Machine-learning estimates, not calculations

crystal & symmetry & case & theory & result \\
\hline
α-quartz SiO2 & P3221 & Fe on Si's site next to a vacancy of Si & estimated HSE06 & binding energy of the complex for Fermi energy at the valence band edge (positive = bound) 2.15 eV \\
magnesium monoxide & Fm-3m & Li incorporated on the Mg sublattice neighboring interstitial Cr ($\mathrm{Li_{Mg}}$–$\mathrm{Cr_{i}}$) & ML-estimated HSE06 & binding energy of the complex for ($\mathrm{Li_{Mg}}$-$\mathrm{Cr_{i}}$)′ formed from $\mathrm{Li_{Mg}}$′ + $\mathrm{Cr_{i}}^{×}$ (positive = bound) 0.35 eV \\
zinc-blende gallium monoarsenide & - & C incorporated on the As sublattice neighboring La incorporated on the Ga sublattice (CAs–LaGa) & ML-estimated HSE06 & binding energy of the complex for ($\mathrm{C_{As}}$-$\mathrm{La_{Ga}}$)′ formed from $\mathrm{C_{As}}$′ + $\mathrm{La_{Ga}}^{×}$ (positive = bound) 0.39 eV \\
rhombohedral lanthanum aluminum oxide & - & N incorporated on the O sublattice neighboring Sc incorporated on the La sublattice (NO–ScLa) & ML-predicted HSE06 & binding energy of the complex for ($\mathrm{N_{O}}$-$\mathrm{Sc_{La}}$)$^{•••••}$ formed from $\mathrm{N_{O}}^{••••}$ + $\mathrm{Sc_{La}}^{•}$ (positive = bound) 0.73 eV \\
monoclinic hafnium dioxide & - & Si incorporated on the Hf sublattice neighboring interstitial Co ($\mathrm{Si_{Hf}}$–$\mathrm{Co_{i}}$) & ML-predicted HSE06 & binding energy of the complex for ($\mathrm{Si_{Hf}}$-$\mathrm{Co_{i}}$)′′ formed from $\mathrm{Si_{Hf}}$′′ + $\mathrm{Co_{i}}^{×}$ (positive = bound) 1.2 eV \\
zinc-blende indium monophosphide & F-43m & S incorporated on the P sublattice neighboring interstitial Ni ($\mathrm{S_{P}}$–$\mathrm{Ni_{i}}$) & ML-predicted HSE06 & binding energy of the complex for ($\mathrm{S_{P}}$-$\mathrm{Ni_{i}}$)$^{•}$ formed from $\mathrm{S_{P}}^{•}$ + $\mathrm{Ni_{i}}^{×}$ (positive = bound) 0.04 eV \\
m-zirconium oxide & - & Ta incorporated on the Zr sublattice neighboring interstitial Co ($\mathrm{Ta_{Zr}}$–$\mathrm{Co_{i}}$) & ML-estimated HSE06 & binding energy of the complex for ($\mathrm{Ta_{Zr}}$-$\mathrm{Co_{i}}$)′ formed from $\mathrm{Ta_{Zr}}^{×}$ + $\mathrm{Co_{i}}$′ (positive = bound) 0.43 eV \\
ordered Hf$_{0.5}$Zr$_{0.5}$O$_{2}$ & Pc & Ga incorporated on the Hf sublattice neighboring Sc incorporated on the Zr sublattice (GaHf–ScZr), alloy with ordered site occupancy & ML-HSE06 & binding energy of the complex for ($\mathrm{Ga_{Hf}}$-$\mathrm{Sc_{Zr}}$)$^{•}$ formed from $\mathrm{Ga_{Hf}}^{•}$ + $\mathrm{Sc_{Zr}}^{×}$ (positive = bound) 0.84 eV \\
hexagonal gallium mononitride & - & Si incorporated on the Ga sublattice neighboring Zr incorporated on the Ga sublattice (SiGa–ZrGa) & ML-predicted HSE06 & binding energy of the complex for Fermi energy at mid-gap (positive = bound) -0.38 eV \\
romarchite (tin(II) oxide) & - & La incorporated on the Sn sublattice neighboring interstitial Cl ($\mathrm{La_{Sn}}$–$\mathrm{Cl_{i}}$) & surrogate HSE06 & binding energy of the complex for neutral defects (positive = bound) 1.24 eV \\
2H-WS2 & P63/mmc & F on S's site next to interstitial H & ML-predicted HSE06 & binding energy of the complex for Fermi energy at mid-gap (positive = bound) 1.1 eV \\
cubic yttrium(III) oxide & Ia-3 & Ga incorporated on the O sublattice neighboring Zr incorporated on the Y sublattice (GaO–ZrY) & ML-HSE06 & binding energy of the complex for ($\mathrm{Ga_{O}}$-$\mathrm{Zr_{Y}}$)$^{••••}$ formed from $\mathrm{Ga_{O}}^{•••}$ + $\mathrm{Zr_{Y}}^{•}$ (positive = bound) -0.26 eV \\